tetragonal Sr2YO3Cl in P4/nmm, calculated at 300 K
functional: ML-r²SCAN+U+rVV10
phonon thermal conductivity of the isotopically pure crystal: 2.46 W/m·K

trigonal cesium hexafluorotitanate(IV) (Cs2TiF6) in P-3m1, substitutional O on the F site (OF), in the growth regime where the defect forms most readily
functional: ML-r²SCAN with HSE06 band edges
remark: further charges may be stable
defect formation enthalpy with the Fermi energy at midgap: 1.73 eV

C6H3N5 in P21/c, neutral N vacancy, N-rich
functional: ML-r2SCAN meta-GGA
formation enthalpy: 0.85 eV

SnO2 in Pbcn, neutral O vacancy, O-rich
functional: ML-r2SCAN meta-GGA
formation enthalpy: 4.38 eV

Si(100)/YPd3 interface
functional: ML-r2SCAN meta-GGA
specific interfacial energy: -0.04 J/m²

cubic Y4Ir6O19(110) in I23
functional: ML-r2SCAN meta-GGA
C adsorption energy (r2SCAN): 2.36 eV

GaAs0.625P0.375/Ge, coherently strained to (110)-oriented AlP
functional: ML-HSE06+SOC
remark: this method failed a lab check
CBO (second layer relative to the first layer): -0.38 eV

monoclinic FeCo6Ga3 in P21/m, Ga hopping between interstitial positions, path: the easiest
functional: ML-r²SCAN on a learned potential's paths
diffusion energy barrier: 0.49 eV